Machine-learning estimates, not calculations

ML-r2SCAN+rVV10 predicts that cubic La(100) deposited on tetragonal Co₂B(101) has a work per unit area to separate the interface into two free surfaces of 3.63 J/m². ML-r2SCAN+rVV10 predicts that Pm-3m Sc3InN(110) on P6/mmm TaB2(10-11) has a work per unit area to separate the interface into two free surfaces of 2.58 J/m². ML-r2SCAN+rVV10 predicts that orthorhombic HfSi₂(010) deposited on rhombohedral KPrO₂(101̄4) (remark: this method failed a lab check: work of separation) has a work per unit area to separate the interface into two free surfaces of 1.67 J/m². ML-r2SCAN+rVV10 gives P6422 TaSi2(0001) on I4/mmm Sr4As2O(101) (remark: this method failed a lab check: work of separation) a work per unit area to separate the interface into two free surfaces of 1.39 J/m². ML-r2SCAN+rVV10 gives I4/mcm CuAl2(101) on Fm-3m Cu(111) a work per unit area to separate the interface into two free surfaces of 2.91 J/m². ML-r2SCAN+rVV10 predicts that trigonal Ag₂F(101̄0) deposited on cubic Sc₃InN(110) has a work per unit area to separate the interface into two free surfaces of 3.49 J/m². ML-r2SCAN+rVV10 gives a film of Ag(111) on Al-terminated LiAlO₂(101) (remark: this method failed a lab check: a work of adhesion's change between two substrates) a reversible work per unit area to separate the interface into two free surfaces of 0.91 J/m². ML-r2SCAN+rVV10 predicts that tetragonal TaO₂(100) deposited on orthorhombic PdGe(011) has a work per unit area to separate the interface into two free surfaces of 0.79 J/m². ML-r2SCAN+rVV10 predicts that tetragonal Ti₅Si₄(101) deposited on tetragonal Y₂Ge₂O₇(001) (remark: this method failed a lab check: work of separation) has a work per unit area to separate the interface into two free surfaces of 1.47 J/m². ML-r2SCAN+rVV10 predicts that P63/mmc C(0001) on Pnnm Zr2Se(010) has a work per unit area to separate the interface into two free surfaces of 0.88 J/m². ML-r2SCAN+rVV10 predicts that monoclinic TaS₃(101̄) deposited on orthorhombic NiSi(001) has a work per unit area to separate the interface into two free surfaces of 1.17 J/m². ML-r2SCAN+rVV10 gives tetragonal K₂PdCl₄(001) deposited on hexagonal CdS(112̄0) a work per unit area to separate the interface into two free surfaces of 0.31 J/m². ML-r2SCAN+rVV10 gives tetragonal NbPd₃(101) deposited on hexagonal MoP(0001) a work per unit area to separate the interface into two free surfaces of 4.86 J/m². ML-r2SCAN+rVV10 predicts that face-centered cubic Au(111) deposited on tetragonal NbPd₃(001) has a work per unit area to separate the interface into two free surfaces of 3.38 J/m². ML-r2SCAN+rVV10 predicts that hexagonal ScB₂(101̄1) deposited on tetragonal CoGa₃(111) has a work per unit area to separate the interface into two free surfaces of 2.47 J/m². ML-r2SCAN+rVV10 predicts that monoclinic CoGe(100) deposited on trigonal SiO₂(101̄0) (remark: this method failed a lab check: work of separation) has a work per unit area to separate the interface into two free surfaces of 1.66 J/m².